formula; symmetry; system; functional; remark; (0/+) defect level above the top of the valence band [eV]
hexagonal YIn3C3; P63/mmc; carbon vacancy; ML-r2SCAN with HSE06 band edges; further charges may be stable; 0.5
monoclinic Cu2HgSiTe3S; Cm; copper-site magnesium; ML-r2SCAN+rVV10 with HSE06 band edges; further charges may be stable; 0.8